Estimated by a model fitted to DFT

Task: estimate the estimated HSE06 result for germanium in place of one silicon atom paired with substitutional sodium on the silicon sublattice in α-quartz SiO2 (remark: shallow levels aren't counted).
Answer: transition level above valence band (0/-1) 2.02 eV

Task: estimate the ML-predicted HSE06 result for Na on Zr's site next to interstitial Cu in Hf0.5Zr0.5O2 in hafnia's polar orthorhombic form, with Hf and Zr in alternate (001) planes (remark: shallow levels aren't counted).
Answer: transition level above valence band (+2/+1) 0.78 eV

Task: estimate the ML-estimated HSE06 result for a Nb_Si substitution paired with a sulfur atom occupying a nitrogen site in beta-Si3N4 [P63/m] (remark: shallow levels aren't counted).
Answer: thermodynamic -2/-3 level above the valence band 5.77 eV

Q: What does surrogate HSE06 give for a single Mn interstitial and an extra Fe atom between lattice sites side by side in Si-I (remark: shallow levels aren't counted)?
A: The transition level for +2/+1 relative to the VBM is 0.34 eV.